Surrogate-model predictions

We ran estimated HSE06 on a nearest-neighbor pair of a Li interstitial and Ti in place of one Si atom in 4H-SiC in P63mc and found that its binding energy for E_F pinned at mid-gap is 0.48 eV.
We ran ML-predicted HSE06 on the nearest-neighbour configuration of Si substituting for O and one Cd atom in place of a host Hf atom in monoclinic HfO2 and found that its binding energy for Cd_Hf(-2) + Si_O(-2) → Cd_Hf–Si_O(-4) is -0.4 eV.
We ran ML-estimated HSE06 on substitutional Ag on the Si sublattice next to a Si vacancy in silicon and found that its binding energy (positive if they attract) (Ag_Si(-1) + v_Si(-1) → Ag_Si–v_Si(-2)) is 3.02 eV.